Estimated by a model fitted to DFT

surrogate r²SCAN+rVV10 predicts that cubic VTc(110)/hexagonal Na₃As(0001) (remark: this method failed a lab check: work of separation) has an ideal work of separation (W_sep) of 1.16 J m⁻².
surrogate r²SCAN+rVV10 predicts that Im-3m Nb(110) on P-6m2 MoP(10-10) has an ideal work of separation (W_sep) of 4.62 J m⁻².
surrogate r²SCAN+rVV10 gives tetragonal MoSi₂(001)/rhombohedral NaInSe₂(112̄0) (remark: this method failed a lab check: work of separation) an ideal work of separation (W_sep) of 1.07 J m⁻².
surrogate r²SCAN+rVV10 gives orthorhombic LaInO₃(100)/orthorhombic BiInO₃(100) an ideal work of separation (W_sep) of 2.47 J m⁻².
surrogate r²SCAN+rVV10 gives a Cu(111) coating on TiC(110) (rock salt type) (remark: this method has passed no lab check, and failed one on pairs that react) a separation work of 3.57 J m⁻².
surrogate r²SCAN+rVV10 predicts that rhombohedral Y₂C(101̄4)/tetragonal Ba₄As₂O(001) (remark: this method failed a lab check: work of separation) has an ideal work of separation (W_sep) of 0.77 J m⁻².
surrogate r²SCAN+rVV10 gives hexagonal Ta₂AlC(0001)/orthorhombic Ag₂O₃(110) (remark: this method failed a lab check: work of separation) an ideal work of separation (W_sep) of 9.59 J m⁻².
surrogate r²SCAN+rVV10 gives orthorhombic YGe(111)/tetragonal TiAl₃(101) an ideal work of separation (W_sep) of 2.31 J m⁻².
surrogate r²SCAN+rVV10 gives Fm-3m DyH2(110) on Fd-3m HfW2(111) an ideal work of separation (W_sep) of 2.85 J m⁻².
surrogate r²SCAN+rVV10 predicts that cubic Ca(110)/cubic Pr₂O₃(110) (remark: this method failed a lab check: work of separation) has an ideal work of separation (W_sep) of 1.42 J m⁻².
surrogate r²SCAN+rVV10 gives cubic Li(111)/cubic AuZn(111) an ideal work of separation (W_sep) of 2.58 J m⁻².
surrogate r²SCAN+rVV10 predicts that tetragonal HfSiS(001)/cubic YP(100) has an ideal work of separation (W_sep) of 0.51 J m⁻².